| Formula | Theory | Remark | Estimated Tauc gap [eV] |
|---|---|---|---|
| melt-quenched amorphous hafnium niobium yttrium oxide (Hf0.63Nb0.28Y0.09O2.095) | ML-r2SCAN with HSE06's shift | a learned potential made the glass; this method failed a lab check | 4.39 |
| melt-quenched amorphous niobium zirconium aluminum oxide (Nb0.62Zr0.28Al0.1O2.26) | ML-r2SCAN with HSE06's shift | a learned potential made the glass; this method failed a lab check | 4.28 |
| melt-quenched amorphous hafnium zirconium potassium oxide (Hf0.51Zr0.43K0.06O1.91) | ML-r2SCAN with HSE06's shift | a learned potential made the glass; this method failed a lab check | 5.23 |
| melt-quenched amorphous titanium lutetium oxide (Ti0.67Lu0.33O1.835) | ML-r2SCAN with HSE06's shift | a learned potential made the glass; this method failed a lab check | 4.20 |
| melt-quenched amorphous Te-Sb-Se (25 at.% Sb and 16 at.% Se, balance Te) | ML-r2SCAN with HSE06's shift | a learned potential made the glass; this method failed a lab check | 0.61 |
| melt-quenched amorphous As-Se-S-Nb (37 at.% Se, 20 at.% S and 5 at.% Nb, balance As) | ML-r2SCAN with HSE06's shift | a learned potential made the glass; this method failed a lab check | 1.51 |
| melt-quenched amorphous Se-Ga-Sn-Te (28 at.% Ga, 25 at.% Sn and 6 at.% Te, balance Se) | ML-r2SCAN with HSE06's shift | a learned potential made the glass; this method failed a lab check | 0.87 |
| amorphous Si87Cu13 oxide | ML-r2SCAN with HSE06's shift | a learned potential made the glass; this method failed a lab check | 5.22 |